A fitted model's guesses for real and hypothetical materials (not calculations)

## SiO2(100) (P4_12_12)/triclinic HfZrO4(001) [baddeleyite (001)] heterojunction
ML-r2SCAN+rVV10 with HSE06 band edges results
valence-band offset (SiO2 minus HfZrO4): -0.72 eV